{"compound": "Fm3̄m Rh₂P (110) deposited on F4̄3m InP (110)", "method": "ML-r²SCAN+rVV10 with HSE06 band edges", "remark": "this method failed a lab check", "φ_Bn [eV]": 0.29}
{"compound": "Ag₆ZnAl", "space_group": "P6̄m2", "method": "ML-r2SCAN", "G [GPa]": 28.0}
{"compound": "WNi₄/CdSe (0001̄) contact", "method": "ML-r2SCAN", "specific interfacial energy [J m-2]": 1.10}
{"compound": "Zr₂Ru₅Pt₄", "space_group": "Fmmm", "method": "ML-r2SCAN", "estimated band gap [eV]": 0.00}
{"compound": "ordered Li₂CdSiSe₀.₅S₃.₅", "space_group": "Pna2₁", "method": "ML-DD-r²SCANH with spin-orbit coupling", "estimated band gap [eV]": 4.69}
{"compound": "Ti₂N/ZnO (101̄0) contact", "method": "ML-r²SCAN with HSE06 band edges", "remark": "this method failed a lab check", "φ_Bn [eV]": -0.11}
{"compound": "Pa3̄ CoS₂ (100) deposited on Pm3̄m Ca₃SnO (100)", "method": "ML-r²SCAN+rVV10 with HSE06 band edges", "remark": "this method failed a lab check", "φ_Bn [eV]": 0.92}
{"compound": "SrMn₂Sb₂", "space_group": "P3̄m1", "method": "ML-r²SCAN+rVV10", "G [GPa]": 27.0}
{"compound": "NdMg2Ni9", "space_group": "R-3m", "method": "ML-HSE06", "remark": "4f levels left out", "estimated band gap [eV]": 0.00}
{"compound": "La₂RhAs₄", "space_group": "Pm", "method": "ML-r2SCAN", "formation energy [eV atom⁻¹]": -1.17}
{"compound": "SiN₀.₁₉O₁.₇₁/single-layer WS₂", "method": "ML-r²SCAN with hybrid band edges", "remark": "a learned potential made the glass; this method failed a lab check", "conduction-edge offset (barrier for electrons) [eV]": 2.69}
{"compound": "Cu₂As/GaSb (001) contact", "method": "ML-r2SCAN", "specific interfacial energy [J m-2]": 0.38}
{"compound": "TiCo₄Ge₆", "space_group": "I4̄2m", "system": "(001) slab", "method": "ML-r2SCAN", "electron work function [eV]": 4.68}
{"compound": "a-GeSiTeS (atomic ratio Ge:Si:Te:S = 37:11:30:22)", "method": "an ML model of a learned potential", "density (d) [g cm⁻³]": 4.19}
{"compound": "yttrium in aluminum at 900 K", "method": "ML-r2SCAN", "grain boundary segregation free energy [eV]": -0.90}
{"compound": "ordered Sr₁.₅Ca₁.₅WO₆", "space_group": "P2/c", "method": "ML-r²SCAN+U", "m_h [m_e]": 8.3}
{"compound": "Ba₂FeN₂", "space_group": "C2/m", "system": "(001) slab, from the bulk band edges", "method": "ML-HSE06", "IP [eV]": 2.12}
{"compound": "film of P4/mmm PdHg (101) on P3̄m1 CaMg₂N₂ (101̄1)", "method": "ML-r²SCAN+rVV10", "remark": "this method failed a lab check", "ideal work of separation (W_sep) [J m-2]": 1.07}
{"compound": "amorphous Si62Mg25Co13 oxide", "method": "ML-r²SCAN+rVV10", "remark": "a learned potential made the glass", "mass per unit volume [g cm⁻³]": 2.76}
{"compound": "CuPd(110) on Ta-ended Ta2B(001) (CuAl2 structure)", "method": "ML-r²SCAN+rVV10", "remark": "this method failed a lab check", "separation work [J m-2]": 4.78}
{"compound": "Ba₂NiAu₆Ge", "space_group": "R3̄m", "method": "ML-r2SCAN", "ħω_p [eV]": 3.56}
{"compound": "Sc2IrP2", "space_group": "C2/m", "method": "ML-r2SCAN", "estimated band gap [eV]": 0.00}
{"compound": "junction between KSb₀.₅Ta₀.₅O₃ and Ba₀.₅Pb₀.₅Hf₀.₇₅Ti₀.₂₅O₃, (001) orientation, at the in-plane lattice constant of NaTaO₃", "method": "an ML model of a dielectric-dependent hybrid+SOC", "remark": "this method failed a lab check", "VBO (first layer − the second layer) [eV]": -1.50}
{"compound": "Mg (0001)/Hf-terminated SrHfO₃ (010) interface", "method": "ML-r²SCAN+rVV10", "remark": "this method failed a lab check", "separation work [J m-2]": 0.88}
{"compound": "glassy Se0.78As0.09S0.07Te0.06", "method": "ML-r²SCAN+rVV10", "remark": "a learned potential made the glass", "formation energy per atom (E_form) [eV atom⁻¹]": 0.08}
{"compound": "SrO3", "space_group": "Aea2", "system": "C on O's site", "method": "ML-r²SCAN with HSE06 band edges", "remark": "further charges may be stable", "(0/-) defect level above the top of the valence band [eV]": 3.65}
{"compound": "ZnCu₇As₁₄", "space_group": "P4₁", "method": "ML-r²SCAN+rVV10", "bulk modulus B_0 [GPa]": 80}
{"compound": "crystalline ScTiN₂–ZrO₂ interface", "method": "ML-r2SCAN", "remark": "a learned potential made the glass", "ideal work of separation with unrelaxed surfaces [J m-2]": 1.99}
{"compound": "Mg₅Ir₁₆Rh₃", "space_group": "C2/m", "method": "ML-r2SCAN", "ħω_p [eV]": 3.20}
{"compound": "P3̄m1 BaMg₂P₂ (0001)/Pa3̄ SrN₂O₆ (100) heterojunction", "method": "ML-r²SCAN+rVV10 with HSE06 band edges", "VBO (film − the substrate) [eV]": 4.81}
{"compound": "Y₅MgIn₃", "space_group": "P6₃/mcm", "system": "(0001) slab", "method": "ML-r2SCAN", "electron work function [eV]": 3.05}
{"compound": "Ca₂ZnRu", "space_group": "I4/mmm", "method": "ML-r2SCAN", "G [GPa]": 24.1}